These calculated values have been blurred a little, so none is exact.

Note that the approximate DFT (r2SCAN) energy to transfer the dopant from the GaAs interior to the interface for Al0.5Ga0.5As on (001) GaAs with Sb substitution for As at the interface (1.56 × 10¹⁴ atoms per square centimeter) is 0.06 eV.
For interstitial O at the Ge/Si(111) interface (1.95 × 10¹⁴ atoms per square centimeter), the approximate DFT (r2SCAN) solute segregation energy ΔE_seg referenced to a bulk-like site in Si is about -0.05 eV.
The energy to transfer the dopant from the In0.5Ga0.5As interior to the interface that approximate DFT (r2SCAN) assigns to O in place of As or P at the interface of In0.5Ga0.5As on InP(001) (1.43×10¹⁴ per cm²) is about -0.30 eV.
As for Al0.5Ga0.5As on (001) GaAs with C substitution for As at the interface (0.78 × 10¹⁴ atoms per square centimeter), the energy to transfer the dopant from the GaAs interior to the interface with approximate DFT (r2SCAN) comes out at -0.19 eV.
Turning to In0.5Al0.5P on (001) In0.5Ga0.5P with Te substitution for P at the interface (1.55 × 10¹⁴ atoms per square centimeter), the approximate hybrid DFT (HSE06) energy to transfer the dopant from the In0.5Al0.5P interior to the interface amounts to -0.06 eV.
If you need the solute segregation energy ΔE_seg referenced to a bulk-like site in Si for Be replacing Ge or Si at the interface between Ge and the Si(111) substrate (1.95 × 10¹⁴ atoms per square centimeter), approximate hybrid DFT (HSE06) gives -1.21 eV.
The value we adopt for the approximate DFT (r2SCAN) solute segregation energy ΔE_seg referenced to a bulk-like site in Ge of Na_i at the Ge/Si0.25Ge0.75(001) heterointerface (1.59 × 10¹⁴ atoms per square centimeter) (remark: the alloy is an ordered stand-in) is about -0.01 eV.
At the approximate DFT (r2SCAN) level, the energy to transfer the dopant from the In0.5Ga0.5As interior to the interface for Sc_Al, Sc_Ga or Sc_In at the In0.5Al0.5As/In0.5Ga0.5As(001) interface (1.44 × 10¹⁴ atoms per square centimeter) is 0.0 eV.
For a system consisting of nitrogen substituted for arsenic or phosphorus at the interface between In0.5Ga0.5P and the GaAs(001) substrate (1.56 × 10¹⁴ atoms per square centimeter), the approximate hybrid DFT (HSE06) energy to transfer the dopant from the In0.5Ga0.5P interior to the interface is about 0.02 eV.
Note on AlN on (0001) GaN with O substitution for N at the interface (2.85 × 10¹⁴ atoms per square centimeter): energy to transfer the dopant from the AlN interior to the interface with approximate DFT (r2SCAN) is -0.42 eV.
